crystal; symmetry; functional; resistivity ρ at 300 K [micro-ohm cm]
ZrRhB5; P4/mmm; ML-r²SCAN; 20.1
LaCeNiCu2; Cmcm; ML-r²SCAN; 63
ScPtCu; Cmcm; ML-r²SCAN; 17.2
monoclinic CuCa2P2; C2/m, No. 12; ML-PBEsol+SOC; 80
tetragonal Sm6TePo5; I-42m, No. 121; ML-r²SCAN; 48
cubic Zr3MgN; Pm-3m, No. 221; ML-r²SCAN; 34.0
monoclinic Zn2CuMgSr; Pm, No. 6; ML-r²SCAN; 16.4
tetragonal AlAu2SrAs; P-4m2, No. 115; ML-r²SCAN; 32.3